Learned estimates of DFT results for real and hypothetical materials

SnHf3O8 (P2), substitutional F impurity at the O site / ML-r²SCAN with HSE06 band edges (remark: further charges may be stable) / acceptor ionization energy (0/-1): 4.64 eV
CuSr2NSe (P4/mmm), substitutional Fe impurity at the Cu site / ML-r²SCAN with HSE06 band edges (remark: further charges may be stable) / acceptor ionization energy (0/-1): 1.43 eV